Rough figures, taken from calculations and perturbed at random.

The approximate LDA (VASP, on a learned potential's structure, mesh ang: 32) prediction for the segregation energy normalised per defect of a Σ5(210) grain boundary in Ir with P in hole 1 and B in hole 2, in a 2-fold cell is -2.13 eV.
In this work, the segregation energy normalised per defect for the (510) Σ13 coincidence-site-lattice boundary of molybdenum with an interstitial carbon atom in hole 1 at the approximate r²SCAN (Ansatz, on a learned potential's structure, mesh ang: 32) level is about -2.22 eV.
If approximate r2SCAN is used for a Σ11(113) grain boundary in copper with silicon occupying interstitial position 1, the resulting segregation energy normalised per defect is about 0.2 eV.
For a Σ11(113) grain boundary in Co with P for its roomy atom, the approximate r2SCAN segregation energy normalised per defect is -0.23 eV.
Property: segregation energy normalised per defect; system: a Σ5(310) copper grain boundary with C segregated to both interstitial position 2 and the loose substitutional site, and S to the tight substitutional site; approximate LDA (Quantum ESPRESSO, on a learned potential's structure) value: -1.07 eV.
Approximate r²SCAN (VASP, on a learned potential's structure, cutoff ev: 450, grain ang: 14, mesh ang: 45, relaxed ang: 10, semicore: True) segregation energy normalised per defect for a Σ11(332) grain boundary in molybdenum with host atoms replaced by oxygen at the most spacious site and by sulfur at the most crowded site: -1.76 eV.
